Crystal & Symmetry & System & Functional & Result \\
\hline
GeIr2Se4 & C2/m, #12 & (10-1) surface plane & ML-r2SCAN & r²SCAN adsorption energy of COOH -0.96 eV \\
CeCuH4 & Ama2, #40 & (113) surface plane & ML-RPBE & RPBE ΔE_ads(*O) -1.12 eV \\
Tl3Se2 & P-3m1 & (10-11) surface & ML-r2SCAN & hydrogen adsorption energy calculated with the r²SCAN functional 0.40 eV \\
MgZn2InSi & P4/nmm, #129 & (112) surface plane & an ML model of the study of adsorption in HSE06 (starting from r2SCAN+rVV10's structures) & E_ads(S) from HSE06 -1.22 eV \\
CuVSe2 & I-42d & (114) surface & an ML model of the study of adsorption in HSE06 (starting from r2SCAN's structures) & E_ads(H) from HSE06 0.10 eV \\
ZrNiGe & Pnma, #62 & (210) surface plane & ML-r2SCAN & chlorine adsorption energy calculated with the r²SCAN functional -2.09 eV \\
HfIr2Zn & P4/mmm, #123 & (110) surface plane & an ML model of the study of adsorption in HSE06+D4 (starting from r2SCAN's structures) & O* adsorption energy ΔE_ads (hybrid DFT, HSE06+D4) -0.81 eV \\
Ba2MgGa3 & Cm, #8 & (110) surface plane & ML-r2SCAN & r²SCAN adsorption energy of NH3 -0.66 eV \\
Li2GaO4 & Fd-3m, #227 & (100) surface plane & ML-RPBE & RPBE ΔE_ads(*N) 1.31 eV \\
RbLiUS3 & Cmcm, #63 & (010) surface plane & ML-r2SCAN & hydrogen adsorption energy calculated with the r²SCAN functional 0.69 eV \\
Ba4In3Ga & Pmm2 & (100) surface & ML-RPBE & RPBE ΔE_ads(*C) 3.08 eV \\
SrPd2SiAs & I4mm, #107 & (100) surface plane & ML-RPBE & RPBE ΔE_ads(*H) -0.17 eV \\
Sr2MgSi2O7 & P-421m & (100) surface & an ML model of the study of adsorption in HSE06 (starting from r2SCAN's structures) & E_ads(H) from HSE06 0.62 eV \\
Hf5GaSb3 & P6_3/mcm, #193 & (10-10) surface plane & ML-BEEF-vdW, on RPBE's structures & ΔE_ads of H* (DFT, BEEF-vdW) -0.97 eV \\
Mn2Ta & I4/mcm, #140 & (312) surface plane & ML-RPBE & RPBE ΔE_ads(*N) -2.04 eV \\
Hf3SN2 & P63/mmc & (10-10) surface & ML-RPBE & *OOH adsorption energy ΔE from RPBE 1.70 eV \\
YAgSn & P6_3mc, #186 & (10-12) surface plane & ML-r2SCAN & r²SCAN adsorption energy of H2O -1.18 eV \\
NaSr2NiSbMo8 & P2_1/m, #11 & (011) surface plane & ML-r2SCAN & r²SCAN adsorption energy of NH3 -0.90 eV \\
Ru12Ge5 & R32 & (01-15) surface & an ML model of the study of adsorption in HSE06+D4 (starting from r2SCAN's structures) & HSE06-D4 adsorption energy of CO -2.48 eV \\
AgZnAlO3 & C2221 & (110) surface & ML-r2SCAN & nitrogen adsorption energy calculated with the r²SCAN functional 2.57 eV \\
CaSn3RuRh4 & Cm, #8 & (11-1) surface plane & an ML model of the study of adsorption in HSE06 (starting from r2SCAN's structures) & OH adsorption energy (HSE06) -0.82 eV \\
Y4SiN3 & P6_3/mmc, #194 & (10-10) surface plane & ML-RPBE & RPBE ΔE_ads(*N) -1.34 eV \\
La2Ni17 & P6/mmm, #191 & (10-10) surface plane & ML-RPBE & RPBE ΔE_ads(*H) -0.67 eV \\
Be2PbGeAs4 & I-4 & (101) surface & an ML model of the study of adsorption in HSE06 (starting from r2SCAN's structures) & E_ads(F) from HSE06 -1.14 eV \\
LaIr2Ga2 & Fddd & (111) surface & ML-RPBE & RPBE ΔE_ads(*H) -0.51 eV \\
Zr8Sc3Ni4Ru6 & I-4m2, #119 & (118) surface plane & ML-RPBE & RPBE ΔE_ads(*H) -0.92 eV \\
MnCoGe2O2 & Cc & (13-1) surface & an ML model of the study of adsorption in HSE06+D4 (starting from r2SCAN's structures) & S* adsorption energy ΔE_ads (hybrid DFT, HSE06+D4) -0.95 eV \\
LuPdAg & Pnma, #62 & (101) surface plane & ML-r2SCAN & fluorine adsorption energy calculated with the r²SCAN functional -2.65 eV \\
SbPt2Ge2 & I4/mmm, #139 & (001) surface plane & ML-RPBE & RPBE ΔE_ads(*H) 0.18 eV \\
Y3MgSn2 & Pmmn, #59 & (011) surface plane & an ML model of the study of adsorption in HSE06 (starting from r2SCAN's structures) & E_ads(H) from HSE06 -1.06 eV \\
Zr4PdN2 & Cmcm, #63 & (001) surface plane & an ML model of the study of adsorption in HSE06+D4 (starting from r2SCAN+rVV10's structures) & H* adsorption energy ΔE_ads (hybrid DFT, HSE06+D4) -1.50 eV \\
HfRh2 & I4/mmm, #139 & (101) surface plane & ML-RPBE & RPBE ΔE_ads(*H) -0.56 eV \\